ML-r²SCAN+rVV10 gives MgCaCs2AsP (P4/nmm, No. 129) a CB1–CB2 separation of 0.16 eV.
ML-r²SCAN+rVV10 predicts that C2H5CdN3O5S (P-1, No. 2) has a CB1–CB2 separation of 0.04 eV.